Estimates, from a fitted model

ML-estimated band gap energy [electron volts]
I3NbO: 1.14
FeNbSe4: 0.56
Cd2Na4S8SbTl3: 2.26
AlCaHN2: 4.19
Zn0.22Hg0.78Se: 0.39
Cd0.04Sr1.96ScTaO6: 4.48
H2PdO2: 2.04
Al0.67Ga1.33O3: 5.68
Na0.8Cs0.2S2 [No. 122]: 2.43
In5Cu0.1Te8Au0.9: 0.66
Hg0.3Zn0.7Te: 1.15
CsS4SiY: 3.76
Zr1.66Hf0.2CuS4: 1.17
Pr0.8Y0.2LuSe3: 1.53
S4SnSrZn: 2.86
Ru0.9Ta0.1S1.92: 1.33
Co0.06Ge0.94Se: 1.05
Be0.9Zn0.1SnSb2: 0.49
C3H10PI: 4.94
Cs2AgBiBr1.92I4.08: 2.02
RbSbTe0.6Se1.4: 1.12
Cr4FeS7: 0.75
AlAs2O8Sm: 5.04
Ni2Se4W: 0.58
CuBOF3: 3.78
Cd3Bi2(SCl4)2: 3.14
TeS: 1.38
F17H4K5Te2: 5.53
SnH5CI2.63Br0.37N2 [No. 38]: 1.58
Ge0.94Si0.06H4: 7.57
Ba1.764H1.5174ClF1.0116: 5.00
Ag3Te3Y: 0.63